Surrogate-model predictions for possibly hypothetical materials (not simulated directly):

ML-r²SCAN+rVV10 with HSE06 band edges run on Sb(0001)/rock salt-structured NaCl(001) interface finished: electron barrier height = 3.45 eV
ML-r²SCAN+rVV10 with HSE06 band edges run on Au(111)/Hf-terminated orthorhombic perovskite-structured SrHfO3(101) interface finished: electron barrier height = 3.32 eV
ML-r²SCAN+rVV10 with HSE06 band edges run on Co(0001)/Ti-terminated tetragonal perovskite-structured PbTiO3(100) interface finished: electron barrier height = 0.80 eV
ML-r²SCAN+rVV10 with HSE06 band edges run on Rh(111)/scheelite-structured LiYF4(112) interface finished: electron barrier height = 4.57 eV